Properties predicted by machine learning for known or invented materials

compound  space group  case  method  remark  result
tetragonal Fe₂MnMgS₄  I4̄2d, No. 122  -  ML-r2SCAN  -  hole effective mass 5.7 m_0
AgZn2GaSe4  I-42m  at 300 K  ML-r²SCAN+rVV10  -  isotopically pure lattice thermal conductivity 3.07 W/m·K
BP(110) with a PdSb₂ overlayer  -  -  ML-r2SCAN  -  interface energy 1.80 J/m^2
cubic Mg₉Ge₃Sb₄O₃  I4̄3d, No. 220  -  ML-r2SCAN  -  modulus of rigidity (G) 24.6 GPa
amorphous Y0.5P0.5O1.22N0.52 on GaN  -  -  ML-r²SCAN with hybrid band edges  a learned potential made the glass; this method failed a lab check  ΔE_c (barrier for electrons) 2.73 eV
Cu(001) on Ti5Si3(10−10) (Mn5Si3 structure)  -  -  ML-r²SCAN+rVV10  this method failed a lab check  W_sep 3.50 J/m^2
rhombohedral Hf₂PbCs₂O₆  R3, No. 146  -  ML-TASK  -  estimated band gap 4.61 eV
CdS₁₋ₓSeₓ (x = 0.4375)/GaSb heterojunction on AlAs₀.₁₂₅Sb₀.₈₇₅(001)  -  -  ML-HSE06 with spin–orbit coupling  this method failed a lab check  CBM of the second layer relative to the first layer 0.61 eV
orthorhombic Cu₂Ca₄Sb₃AsO₁₆  F222, No. 22  (001) facet, from the bulk band edges  ML-r2SCAN  -  IP 6.52 eV
orthorhombic Ba₂PdF₆(100)/cubic Si(110) heterojunction  -  -  ML-r²SCAN+rVV10 with HSE06 band edges  -  VBM of the film relative to the substrate -2.61 eV
tetragonal PtZn₂O₄  P4₁22, No. 91  -  ML-r2SCAN  without LO-TO splitting  highest optical phonon frequency at Γ 656 cm⁻¹
cubic AuBi₇  Fm3̄m, No. 225  -  ML-PBEsol with spin–orbit coupling  -  resistivity ρ at 300 K 36.0 μΩ cm